A fitted model's guesses for materials that may not exist (not simulated directly).

BiIn3Zr12 (space group Pmmm) / ML-r²SCAN / electrical resistivity at 300 K 77 μΩ·cm
lanthanum/hafnium silicate stack / ML-r²SCAN (remark: a learned potential made the glass) / rigid work of separation 2.8 J m-2